Machine-learning estimates, not calculations

crystal; method; remark; interfacial work of separation [J m-2]
P-1 HfZrO4(001) [baddeleyite (001)] on Fm-3m ZrO2(110); ML-predicted r2SCAN+rVV10; -; 2.21
cubic K2SnCl6(110) on tetragonal Sr4As2O(001); ML-predicted r2SCAN+rVV10; -; 0.64
cubic V(110) on tetragonal Mg2NF(101); ML-predicted r2SCAN+rVV10; this method failed a lab check: work of separation; 1.71
Fm-3m NiSi2(111) on Pnma PdSi(101); ML-predicted r2SCAN+rVV10; -; 2.06
Pnma NiGe(001) on I222 Ag2BaSnS4(100); ML-predicted r2SCAN+rVV10; this method failed a lab check: work of separation; 0.9
tetragonal NbP(001) on trigonal Nd2O2Se(0001); ML-predicted r2SCAN+rVV10; this method failed a lab check: work of separation; 2.14
rhombohedral KLaTe2(10-14) on cubic NaBr(100); ML-predicted r2SCAN+rVV10; -; 0.25
I4/mmm In(001) on P63/mcm Sc5Si3(0001); ML-predicted r2SCAN+rVV10; -; 2.16
cubic Fe4N(111) on orthorhombic NdGaO3(110); ML-predicted r2SCAN+rVV10; this method failed a lab check: work of separation; 2.15
hexagonal Ti2GaN(0001) on cubic Cs(111); ML-predicted r2SCAN+rVV10; -; 0.9
I4/mmm MoSi2(101) on P6/mmm YCu5(11-21); ML-predicted r2SCAN+rVV10; -; 3.3
tetragonal Ga2AsP(001) [zincblende (100)] on orthorhombic DyCl3(001); ML-predicted r2SCAN+rVV10; -; 0.23
Pnma SrHfO3(001) on P42/mnm SnO2(110); ML-predicted r2SCAN+rVV10; -; 1.28
rhombohedral SrSn2As2(0001) on cubic LaRu2(111); ML-predicted r2SCAN+rVV10; -; 1.48
tetragonal Ga2AsP(100) [zincblende (110)] on cubic RuSi(110); ML-predicted r2SCAN+rVV10; -; 2
Fm-3m La(100) on P42/mnm MoO2(100); ML-predicted r2SCAN+rVV10; -; 3.31